ML-r²SCAN+rVV10 with HSE06 band edges gives V_In in In2BaSe4 [Fddd, no. 70] (Δμ at the growth limit of lowest defect ΔH_f) (remark: further charges may be stable) a formation energy with the Fermi level at midgap of 1.90 eV.